Estimated by a model fitted to DFT

ML-predicted r2SCAN+rVV10 predicts that TiO$_2$(101) (I4$_1$/amd)/cubic Sc$_4$C$_3$(110) has a work per unit area to separate the interface into two free surfaces of 2.48 J m-2.
ML-predicted r2SCAN+rVV10 gives rhombohedral InF$_3$(10$\bar{1}$4)/monoclinic MgWO$_4$(110) a work per unit area to separate the interface into two free surfaces of 1.98 J m-2.